Values estimated by a neural network for real and hypothetical materials (not simulated directly)

ML-r²SCAN+rVV10 gives In2LaSr3 (Pmc21) a maximum plasma energy ħω_p of 1.8 eV.
ML-r²SCAN+rVV10 gives CaGa3Sn2 (Pmc21) a maximum plasma energy ħω_p of 5.0 eV.
ML-DFT (r2SCAN) predicts that Al3La6Ru9Sn2Zn12 (P-4m2) has a maximum plasma energy ħω_p of 3.1 eV.
ML-r²SCAN+rVV10 gives Au2LaMgSb2 (P-3m1) a maximum plasma energy ħω_p of 3.5 eV.
ML-r²SCAN+rVV10 predicts that Y2TeSb4 (P4/mmm) has a maximum plasma energy ħω_p of 6.1 eV.
ML-DFT (r2SCAN) predicts that CaGa3Ir2 (P6/mmm) has a maximum plasma energy ħω_p of 6.1 eV.
ML-DFT (r2SCAN) gives Sc2IrC (I-42d) a maximum plasma energy ħω_p of 4.0 eV.
ML-DFT (r2SCAN) gives AlC2RhW2 (P63/mmc) a maximum plasma energy ħω_p of 5.1 eV.